formula & method & remark & valence band offset ΔEv (positive if lower in the second layer) [eV] \\
\hline
In0.1875Ga0.8125P/In0.0625Ga0.9375P on GaAs(001) & ML-HSE06+SOC & this method failed a lab check & -0.06 \\
Al0.9375Ga0.0625As/ZnSe0.75Te0.25 on GaAs(001) & ML-HSE06+SOC & this method failed a lab check & 0.01 \\
In0.75Ga0.25P/In0.25Al0.5625Ga0.1875As0.3125Sb0.6875 on InP(001) & ML-HSE06+SOC & this method failed a lab check & -0.81 \\
GaSb/Al0.75Ga0.25As0.5Sb0.5 heterojunction, pseudomorphic on GaSb(001) & ML-HSE06+SOC & this method failed a lab check & 0.48 \\